ML estimates for real and hypothetical materials (not calculations).

[ML-r2SCAN+rVV10] cubic Ca(110) deposited on SiC(110) (F-43m) (remark: this method failed a lab check): work of separation W_sep = 2.40 J/m²
[ML-r2SCAN+rVV10] ordered Zn0.8Mg0.2O in Cm, (010) slab, from the bulk band edges: ionisation energy = 5.99 eV